Surrogate-model predictions

Formula, System, Functional, "Eb (Be_i[0] + Si_i[0] -> (Be_i–Si_i)[0], positive means attraction) [eV]"
diamond cubic silicon, Be in an interstitial position next to a Si interstitial, ML-HSE, 2.11